Estimates, from a fitted model

For each compound: ML-estimated v_T [km·s⁻¹]; ML-estimated thermal conductivity [W/(m K)]; ML-estimated formation enthalpy [eV/atom]; ML-estimated Debye temperature Θ_D [K]
SrCe2S4 | 2.66 1.28 -2.5 285
Nb3Al3CdO13 | 3.74 1.65 -3.0 530
KBaSb2Pd2 | 1.76 19.5 -0.76 186
Fe3Se | 2.18 3.66 -0.09 278
Er0.1Sc0.9 | 2.88 11.4 -0.14 309
InGeP3 | 2.76 3.56 -0.17 305
FeBr5O14 | 2.01 2.16 -0.20 252
CeCr | 1.68 6.9 0.03 184